Machine-learning estimates, not calculations

With ML-predicted r²SCAN+rVV10, we obtain for a SmRh(110) (Pm3̄m)/LuIr₂(110) (Fd3̄m) stack an ideal work of separation of 3.63 J m-2.